Learned estimates of DFT results for real and hypothetical materials (not simulated directly).

crystal; symmetry; case; functional; remark; result
TlCaCoO4 (thallium calcium cobalt oxide); P2_12_12_1; -; ML-DFT (r2SCAN); -; mean electron mass 0.75 electron masses
amorphous Hf62Ti33Sr5 oxide; -; -; ML-r2SCAN with HSE06's shift; "a learned potential made the glass; this method failed a lab check"; predicted Tauc gap 4.31 eV
Nb(110)/N-terminated TaN(11−21) (ε-TaN type) stack; -; -; ML-r2SCAN+rVV10; this method failed a lab check; work of separation 4.04 J/m²
Ti2N(210) on top of NaYS2(10-14), fit 2; -; -; ML-r2SCAN+rVV10; this method failed a lab check; work of separation 1.43 J/m²
a-Sc0.9Lu0.1O1.5/InAs; -; -; ML-r2SCAN with hybrid band edges; "a learned potential made the glass; this method failed a lab check"; electron barrier 3.35 eV
PbEu(OH)2Br2; Cm; -; ML-hybrid DFT (HSE06); -; predicted band gap 2.04 eV
C4H6N4O4; P-1; -; ML-hybrid DFT (HSE06); -; predicted band gap 3.84 eV
YPdS2; R-3m; -; ML-DD-r2SCANH; -; predicted band gap 0.78 eV
NiBi3O4Br3; I4mm; -; ML-r2SCAN+rVV10; -; hole mass 1.70 m_e
K2ThMg3F12; P-62m; -; ML-DFT (r2SCAN); -; mean electron mass 4.5 electron masses
1L PdS2/Cu(111); -; -; ML-r2SCAN+rVV10; -; unrelaxed work of separation 1.29 J/m²
Ca16Zr15TeO48; P1; -; ML-DFT (r2SCAN); -; bulk modulus 150 GPa
Cu3Co9O16 (copper cobalt oxide); C222; -; ML-hybrid DFT (HSE06); -; predicted band gap 2.59 eV
a-SiO2/a-HfO2 interface with Ba–Ag oxide interlayer (cation ratio 75:25); -; -; ML-DFT (r2SCAN); "a learned potential made the glass; this method failed a lab check; the HfO2 is largely crystalline"; threshold shift -1.344 V
TcGe2O4; Fd-3m; neutral Ge vacancy, Ge-rich; ML-r2SCAN+U; -; defect formation energy 0.43 eV
β-Al0.25Ga1.75O3/β-In0.5Ga1.5O3 heterojunction grown on β-Al2S3(010); -; -; an ML model of a dielectric-dependent hybrid + spin-orbit coupling; this method failed a lab check; electron barrier from the first layer into the second -0.76 eV
Ni-Zn-Pd compound NiZnPd2; Pmm2; -; ML-DFT (r2SCAN); -; energy of formation -0.23 eV per atom
C11H13BrO; P2_1; W atom occupying a H lattice site; ML-hybrid DFT (HSE06); further charges may be stable; transition level above valence band (+1/0) 2.11 eV
NbGaNi4C2N2; R-3m; -; ML-DFT (r2SCAN); -; energy of formation -0.09 eV per atom
In0.1875Ga0.8125As/GaP heterojunction grown on InP(110); -; -; ML-HSE06 + spin-orbit coupling; this method failed a lab check; hole barrier from the first layer into the second 0.20 eV
LiPrO2 (lithium praseodymium oxide); P2_1/c; -; ML-DD-r2SCANH; 4f levels left out; predicted band gap 5.97 eV
P63/mmc Mg(10-10) on P-3m1 Ge2Sb2Te5(0001); -; -; ML-r2SCAN+rVV10 with HSE06 band edges; this method failed a lab check; electron barrier -0.11 eV
Na3OCl(100) with a Mg(0001) overlayer; -; -; ML-r2SCAN+rVV10 with HSE06 band edges; this method failed a lab check; electron barrier 0.22 eV
a-ZrO2 with a largely disordered BeNi overlayer; -; -; ML-DFT (r2SCAN); "a learned potential made the glass; this method failed a lab check"; effective work function 3.95 eV